Surrogate-model predictions

According to ML-predicted r²SCAN+rVV10, PrOI(001)/NaCl(100) has a work per unit area to separate the interface into two free surfaces of 0.2 J/m^2.
At the ML-predicted r²SCAN+rVV10 level, Nb3Ge(110)/KPrS2(10-14) (remark: this method failed a lab check: work of separation) shows a work per unit area to separate the interface into two free surfaces of 1.4 J/m^2.
At the ML-predicted r²SCAN+rVV10 level, Yb(100)/Zr3AlN(001) shows a work per unit area to separate the interface into two free surfaces of 1.9 J/m^2.
According to ML-predicted r²SCAN+rVV10, MnPt(110)/Na3Sb(0001) (remark: this method failed a lab check: work of separation) has a work per unit area to separate the interface into two free surfaces of 1.1 J/m^2.